Estimates for ideal, clean interfaces

## rhombohedral BaNiF₆(10-10) with a cubic Mo₃Ge(100) overlayer
ML-estimated r2SCAN+rVV10 results
remark: this method failed a lab check: work of separation
ideal work of separation (W_sep): 2.69 J/m^2

## trigonal SiO₂(10-10) with an orthorhombic PdSi(011) overlayer
ML-estimated r2SCAN+rVV10 results
remark: this method failed a lab check: work of separation
ideal work of separation (W_sep): 2.54 J/m^2

## monoclinic LaNbO₄(010) with an α-Ga(001) overlayer
ML-estimated r2SCAN+rVV10 results
remark: this method failed a lab check: work of separation
ideal work of separation (W_sep): 0.48 J/m^2

## Cmcm Hf3AlN(010) on I41/amd HfSiO4(101)
ML-estimated r2SCAN+rVV10 results
remark: this method failed a lab check: work of separation
ideal work of separation (W_sep): 2.11 J/m^2

## monoclinic BiVO₄(11-1) with a tetragonal RbAlF₄(100) overlayer
ML-estimated r2SCAN+rVV10 results
ideal work of separation (W_sep): 0.57 J/m^2

## tetragonal Bi₂O₂Se(101) with a cubic TiRu(100) overlayer
ML-estimated r2SCAN+rVV10 results
remark: this method failed a lab check: work of separation
ideal work of separation (W_sep): 3.24 J/m^2

## tetragonal CdSnP₂(110) with an orthorhombic Sc₂Te₃(001) overlayer
ML-estimated r2SCAN+rVV10 results
ideal work of separation (W_sep): 1.01 J/m^2

## tetragonal W₅Si₃(101) with a CrB-type TaB(010) overlayer
ML-estimated r2SCAN+rVV10 results
ideal work of separation (W_sep): 5.89 J/m^2

## orthorhombic SrCaSn(001) with an orthorhombic TiGe₂(001) overlayer
ML-estimated r2SCAN+rVV10 results
remark: this method failed a lab check: work of separation
ideal work of separation (W_sep): 1.5 J/m^2

## rhombohedral B₆As(10-11) with a trigonal Ag₂F(01-11) overlayer
ML-estimated r2SCAN+rVV10 results
remark: this method failed a lab check: work of separation
ideal work of separation (W_sep): 2.1 J/m^2

## tetragonal PrOCl(001) with a tetragonal GeO₂(100) overlayer
ML-estimated r2SCAN+rVV10 results
ideal work of separation (W_sep): 0.32 J/m^2

## orthorhombic CsS(010) with a cubic SrMnO₃(111) overlayer
ML-estimated r2SCAN+rVV10 results
ideal work of separation (W_sep): 0.99 J/m^2

## tetragonal ZrSiSe(001) with a tetragonal Nb₅Se₄(110) overlayer
ML-estimated r2SCAN+rVV10 results
ideal work of separation (W_sep): 0.67 J/m^2

## cubic LiBr(110) with a cubic SiC₂N₄(110) overlayer
ML-estimated r2SCAN+rVV10 results
ideal work of separation (W_sep): 0.59 J/m^2

## orthorhombic Zr₃AlN(001) with a cubic LaB₆(111) overlayer
ML-estimated r2SCAN+rVV10 results
ideal work of separation (W_sep): 2.19 J/m^2

## tetragonal Cu₂ZnSnSe₄(100) with a hexagonal CuScO₂(11-20) overlayer
ML-estimated r2SCAN+rVV10 results
ideal work of separation (W_sep): 0.65 J/m^2

## hexagonal Nd(0001) with a cubic Co₂MnSi(110) overlayer
ML-estimated r2SCAN+rVV10 results
ideal work of separation (W_sep): 2.98 J/m^2

## tetragonal ZrAl₃(001) with a cubic HfN(100) overlayer
ML-estimated r2SCAN+rVV10 results
ideal work of separation (W_sep): 2.23 J/m^2

## cubic CaO(100) with a tetragonal BAsO₄(100) overlayer
ML-estimated r2SCAN+rVV10 results
ideal work of separation (W_sep): 0.52 J/m^2

## R-3c Zr3O(0001) on P63/mmc AuSn(0001)
ML-estimated r2SCAN+rVV10 results
ideal work of separation (W_sep): 3.39 J/m^2

## orthorhombic TiGe₂(010) with a hexagonal HfB₂(10-11) overlayer
ML-estimated r2SCAN+rVV10 results
ideal work of separation (W_sep): 2.77 J/m^2

## Sb(0001)–TiC(001) interface
ML-estimated r2SCAN+rVV10 results
remark: this method has passed no lab check, and failed one on pairs that react
separation work: 0.7 J/m^2

## orthorhombic La₃TaO₇(110) with an orthorhombic SnS(100) overlayer
ML-estimated r2SCAN+rVV10 results
ideal work of separation (W_sep): 0.8 J/m^2

## rhombohedral KPrO₂(10-14) with a cubic LuRh₂(100) overlayer
ML-estimated r2SCAN+rVV10 results
remark: this method failed a lab check: work of separation
ideal work of separation (W_sep): 1.3 J/m^2